Estimates, from a fitted model

For each compound: ML-estimated modulus of compression [GPa]; ML-estimated melting point [kelvin]; ML-estimated ΔH_f [eV/atom]
LaPS = 77 1866 -1.83
Sr9Sn5O11 = 56 1562 -2.42
GaAs4P3 = 44 902 -0.14
ZrTiInRh = 130 1656 -0.58
ZnOs4P12 = 180 1703 -0.52
Au2O = 79 1071 -0.01
OOs4 = 350 2382 -0.09
Sr2Se9Sb4Ag2 = 37 977 -0.67